Estimates for ideal, clean interfaces

Al(100) [Fm-3m]/SiSe2(110) [Ibam] stack by ML-r2SCAN+rVV10 (remark: this method failed a lab check: work of separation) → work of separation 0.3 J/m²